Estimates for ideal, clean interfaces

P42/mnm IrO2(110) on Fm-3m ThSe(100) was studied in estimated r²SCAN+rVV10, where its interface separation energy equals 4.46 J/m^2.
Within estimated r²SCAN+rVV10, the NdB₃O₆(10-1)/MgAl₂O₄(100) interface is found to have an interface separation energy of 1.61 J/m^2.
Within estimated r²SCAN+rVV10, I4/mcm W2B(001) on C2/m Gd3BiO3(100) (remark: this method failed a lab check: work of separation) is found to have an interface separation energy of 3.13 J/m^2.
Within estimated r²SCAN+rVV10, the ErMg(100)/Pt₂Si(100) interface is found to have an interface separation energy of 3.8 J/m^2.
Within estimated r²SCAN+rVV10, I-42m V3S(100) on I4/mmm CaO2(001) (remark: this method failed a lab check: work of separation) is found to have an interface separation energy of 6.67 J/m^2.
Within estimated r²SCAN+rVV10, the SrMoO₄(101)/BiOCl(001) interface is found to have an interface separation energy of 0.26 J/m^2.
the ZnP₂(001)/orthorhombic BiVO₄(010) interface was studied in estimated r²SCAN+rVV10, where its interface separation energy equals 0.87 J/m^2.
the HfMo₂(110)/Au(100) interface was studied in estimated r²SCAN+rVV10, where its interface separation energy equals 4.19 J/m^2.